{"compound": "MgCdIn2PbS7", "space_group": "P21/c", "method": "ML-hybrid DFT (HSE06)", "predicted band gap [eV]": 1.24}
{"compound": "niobium(100) [Im-3m]/RbLaO2(0001) [R-3m] interface", "method": "ML-r2SCAN+rVV10 with HSE06 band edges", "remark": "this method failed a lab check", "electron barrier [eV]": 4.15}